Surrogate-model predictions (not simulated directly).

Task: estimate the ML-r²SCAN+rVV10 result for a neutral Te vacancy in Sb3AsTe6 (P21/m) (Te-rich).
Answer: ΔEf 0.8 eV

Q: What does ML-PBEsol give for a neutral Mg-site vacancy in orthorhombic yttrium magnesium silicide (YMg3Si4) (Amm2) (Mg-rich conditions)?
A: The ΔEf is 1.0 eV.

Task: estimate the ML-r²SCAN+rVV10 result for a neutral Zn-site vacancy in orthorhombic Y3Ir2Zn9 intermetallic (Immm) (Zn-rich conditions).
Answer: ΔEf 1.3 eV

Task: estimate the ML-r2SCAN result for a neutral N-site vacancy in tetragonal HgSiN (P4/nmm) (N-rich conditions).
Answer: ΔEf 3.4 eV

Q: What does ML-r2SCAN give for a neutral N vacancy in LaYN2 (Pna21) (N-rich)?
A: The ΔEf is 3.7 eV.

Task: estimate the ML-r2SCAN result for a neutral Sn-site vacancy in cubic Au3Sn intermetallic (Pm-3m) (Sn-rich conditions).
Answer: ΔEf 0.0 eV

Q: What does ML-r²SCAN+rVV10 give for a neutral Si-site vacancy in tetragonal calcium iron silicide (CaFeSi) (P4/nmm) (Si-rich conditions)?
A: The ΔEf is 3.1 eV.

Task: estimate the ML-r2SCAN result for a neutral Nb vacancy in Mg2VO3(NbO4) (Cm) (Nb-rich).
Answer: ΔEf 14.3 eV

Task: estimate the ML-r2SCAN result for a neutral In-site vacancy in orthorhombic yttrium cadmium indium oxide (YCdInO4) (Imma) (In-rich conditions).
Answer: ΔEf 8.9 eV

Q: What does ML-r2SCAN give for a neutral N-site vacancy in monoclinic Ba2GaSbN (P21/m) (N-rich conditions)?
A: The ΔEf is 1.3 eV.

Task: estimate the ML-r2SCAN result for a neutral Ga-site vacancy in tetragonal CaRhGa3 intermetallic (I4mm) (Ga-rich conditions).
Answer: ΔEf 1.5 eV

Task: estimate the ML-r2SCAN result for a neutral N-site vacancy in hexagonal zirconium lutetium nitride (Zr5Lu3N) (P63/mcm) (N-rich conditions).
Answer: ΔEf 4.0 eV

Q: What does ML-r2SCAN give for a neutral Cr-site vacancy in hexagonal scandium chromium carbide (ScCrC2) (P63/mmc) (Cr-rich conditions)?
A: The ΔEf is 1.9 eV.

Q: What does ML-r2SCAN give for a neutral Ti-site vacancy in hexagonal titanium tin antimonide (Ti4SnSb) (P-6m2) (Ti-rich conditions)?
A: The ΔEf is 0.9 eV.

Task: estimate the ML-r2SCAN result for a neutral O-site vacancy in rhombohedral Ra3AsO4 (R3c) (O-rich conditions).
Answer: ΔEf 3.9 eV

Q: What does ML-r2SCAN give for a neutral S-site vacancy in orthorhombic LiSr4GeS4 (Pban) (S-rich conditions)?
A: The ΔEf is 5.0 eV.